# Output of a DFT surrogate for known or invented materials (not calculations)

ML-r²SCAN run on a-Al₂O₃ covered by crystalline MoHfN₂, with 2 O/nm² at the interface (remark: a learned potential made the glass) finished: unrelaxed work of separation = 3.60 J/m²
ML-r²SCAN run on crystalline Nb3HfN4 on amorphous ZrO2 (remark: a learned potential made the glass) finished: unrelaxed work of separation = 2.34 J/m²
ML-r²SCAN run on a-ZrO₂ covered by crystalline Ta₃ScC₄ (remark: a learned potential made the glass) finished: unrelaxed work of separation = 2.17 J/m²
ML-r²SCAN run on a-HfSiO₄ covered by crystalline OsRh (remark: a learned potential made the glass) finished: unrelaxed work of separation = 0.84 J/m²
ML-r²SCAN run on a-ZrO₂ covered by crystalline W₃ZrN₄ (remark: a learned potential made the glass) finished: unrelaxed work of separation = 1.60 J/m²
ML-r²SCAN run on Sc3Mg on amorphous ZrO2 (remark: a learned potential made the glass) finished: unrelaxed work of separation = 4.38 J/m²
ML-r²SCAN run on a-Al₂O₃ covered by largely disordered PtY (remark: a learned potential made the glass) finished: unrelaxed work of separation = 3.61 J/m²
ML-r²SCAN run on a-Al₂O₃ covered by IrRh (remark: a learned potential made the glass) finished: unrelaxed work of separation = 1.37 J/m²